# ML estimates for materials that may not exist (not calculations)

At the ML-r²SCAN+rVV10 level, Si0.67Al0.33 glass (ρ = 2.342 g/cm³) (remark: a learned potential made the glass) shows a Young's modulus (Y) of 112 GPa.
At the ML-r²SCAN+rVV10 level, amorphous Hf62Ba38 oxide (remark: a learned potential made the glass) shows a Young's modulus (Y) of 79 GPa.
At the ML-r²SCAN+rVV10 level, Ge0.45Se0.44Si0.11 glass (remark: a learned potential made the glass) shows a Young's modulus (Y) of 36 GPa.
According to ML-r²SCAN+rVV10, amorphous Ta94Ti6 oxynitride with 52% N (remark: a learned potential made the glass) has a Young's modulus (Y) of 145 GPa.
At the ML-r²SCAN+rVV10 level, Nb0.91La0.09Ox glass (remark: a learned potential made the glass) shows a Young's modulus (Y) of 66 GPa.
At the ML-r²SCAN+rVV10 level, yttrium gallium oxynitride glass (Y0.63Ga0.37O0.896N0.403) (remark: a learned potential made the glass) shows a Young's modulus (Y) of 110 GPa.
At the ML-r²SCAN+rVV10 level, zinc magnesium oxynitride glass (Zn0.64Mg0.36O0.542N0.305) (remark: a learned potential made the glass) shows a Young's modulus (Y) of 104 GPa.
According to ML-r²SCAN+rVV10, amorphous Y48Ba31Ti21 oxide (remark: a learned potential made the glass) has a Young's modulus (Y) of 74 GPa.
According to ML-r²SCAN+rVV10, amorphous Si56Ti18Ca15B11 oxide (remark: a learned potential made the glass) has a Young's modulus (Y) of 63 GPa.
At the ML-r²SCAN+rVV10 level, amorphous Ga62Hf38 oxide (remark: a learned potential made the glass) shows a Young's modulus (Y) of 125 GPa.
At the ML-r²SCAN+rVV10 level, amorphous Ga33In30Zn25Si12 oxide (remark: a learned potential made the glass) shows a Young's modulus (Y) of 98 GPa.
According to ML-r²SCAN+rVV10, amorphous Ga39Ti31In30 oxide (remark: a learned potential made the glass) has a Young's modulus (Y) of 112 GPa.
At the ML-r²SCAN+rVV10 level, Sn0.41Zn0.39Ti0.11Ge0.09Ox glass (remark: a learned potential made the glass) shows a Young's modulus (Y) of 112 GPa.
According to ML-r²SCAN+rVV10, amorphous Sr54La46 oxide (remark: a learned potential made the glass) has a Young's modulus (Y) of 58 GPa.
At the ML-r²SCAN+rVV10 level, Hf0.59Zr0.16Y0.16Si0.09Ox glass (remark: a learned potential made the glass) shows a Young's modulus (Y) of 135 GPa.
According to ML-r2SCAN, amorphous Fe81Zr11Ni4Al4 (remark: a learned potential made the glass; the modulus is about 15% above a fully relaxed glass's) has a Young's modulus (Y) of 130 GPa.